These calculated values have been blurred a little, so none is exact

hafnon, HfSiO4, La at a site normally held by Hf directly beside B at a site normally held by Si
functional: approximate HSE06
binding energy (positive if they attract) (B_Si(+1) + La_Hf(-1) → B_Si–La_Hf(0)): 1.59 eV

W [Im-3m], W-site Mn with an adjacent W vacancy, bcc
functional: approximate r2SCAN
rate-limiting migration barrier (in all three dimensions): 1.52 eV

diamond, Si_C-C_i pair
functional: approximate HSE06
binding energy with pair and constituents neutral: 0.8 eV

SnO2 [P42/mnm], Ta interstitial, q = +5, rutile
functional: approximate r2SCAN
remark: r2SCAN's barrier changed by -0.42 eV from the smaller supercell to the larger, so it may not be converged in the cell's size; The lowest form's or the saddle's largest moves, in the smaller cell and then in HSE06, add up to over 0.8 Å, so HSE06's value is less sure
rate-limiting migration barrier (along [1 0 0]): 1.03 eV

wurtzite ZnO [P63mc], 1NN complex of Cu substituting for Zn with In on the Zn sublattice
functional: approximate HSE06
transition level below conduction band (+1/0): 0.24 eV

diamond cubic Si [Fd-3m], single N interstitial and N substituting for Si on neighbouring sites
functional: approximate HSE06
energy gain upon N_Si(0) + N_i(0) → N_Si–N_i(0): 2.38 eV

Si3N4 [P63/m], silver migration by the interstitial mechanism, β-phase, charge 0, unpaired electrons: 1
functional: approximate r2SCAN
long-range migration barrier (along [0 0 1]): 0.34 eV

β-Ga2O3 [C2/m], Be substituting for Ga as a nearest neighbour of one Ga atom in an interstitial position
functional: approximate HSE06
remark: Be_Ga–Ga_i(+2) has rearranged away from the named sites
binding energy for Be_Ga(-1) + Ga_i(+3) → Be_Ga–Ga_i(+2): 3.45 eV

baddeleyite (ZrO2), F on the O sublattice immediately neighbouring the F_O substitutional defect
functional: approximate HSE06
remark: at or just beyond a band edge in HSE06
ε(0/-1) above the valence band maximum: 5.45 eV

CuAu-I ordered InGaAs2 [P-4m2], nearest-neighbor pair of a H interstitial and Zn replacing a Ga atom, an ordered alloy
functional: approximate HSE06
equilibrium binding energy at mid-gap: 0.9 eV

zircon, ZrSiO4, nearest-neighbour pair of Y on the Zr sublattice and a single H interstitial
functional: approximate HSE06
binding energy with pair and constituents neutral: 6.13 eV

zinc-blende GaAs [F-43m], In_Ga-V_As complex
functional: approximate HSE06
E(-1/-2) − E_VBM: 0.91 eV

2H-WSe2 [P63/mmc], 1NN complex of the N-on-Se substitution with the Re-on-W substitution
functional: approximate HSE06
remark: the donor level of Re_W is probably too deep
binding energy (positive if they attract) (N_Se(-1) + Re_W(+1) → N_Se–Re_W(0)): -0.14 eV

α-Al2O3, Ge_Al-Zn_Al pair
functional: approximate HSE06
binding energy for E_F pinned at the valence band's top: -0.56 eV

SrTiO3 [I4/mcm], migration of interstitial gold, tetragonal, charge +3
functional: approximate HSE06
remark: r2SCAN's barrier changed by -0.31 eV from the smaller supercell to the larger, so it may not be converged in the cell's size
energy barrier for diffusion (excluding formation) (in all three dimensions): 3.58 eV

wurtzite AlN [P63mc], carbon replacing a nitrogen atom
functional: approximate HSE06
transition level above valence band (+1/0): 0.72 eV

4H-SiC [P63mc], interstitial C
functional: approximate HSE06
CBM-referenced depth of ε(-1/-2): 0.68 eV

Ge-I, In substituting for Ge in the first coordination shell of the In_Ge substitutional defect
functional: approximate HSE06
complex binding energy for total charge 0: -0.14 eV

bixbyite In2O3, Y_In–V_In pair, q = -3
functional: approximate r2SCAN
rate-limiting migration barrier (in all three dimensions): 2.52 eV

bulk 2H-MoS2, C-on-S substitution and the Cl-on-S substitution on neighbouring sites
functional: approximate HSE06
binding energy, neutral complex from neutral partners: 0.92 eV

alpha-quartz SiO2, interstitial H and substitutional F on the O site on neighbouring sites
functional: approximate HSE06
ε(+2/0) − E_V: 3.06 eV

hexagonal BN, substitutional C on the N site next to Si at a site normally held by B
functional: approximate HSE06
remark: C_N–Si_B(-2) may not be converged
ε(0/-2) referenced to the valence band edge: 4.83 eV

TiO2 [P42/mnm], diffusing Al interstitials in the +3 charge state, rutile
functional: approximate r2SCAN
migration energy (along [0 0 1]): 0.26 eV

zinc-blende AlAs, -4 state of Ca on the Al site paired with a Al vacancy
functional: approximate r2SCAN
remark: The guest and the vacancy have formal charges of one sign, so they may repel, and be kept together only by the definition; In r2SCAN a form with the empty site further from the guest, or the host further rearranged, lies up to 0.1 eV below the lowest compact form; The r2SCAN search in 216 sites also met a path whose top is at only about 1.5 eV
migration barrier (in all three dimensions): 1.72 eV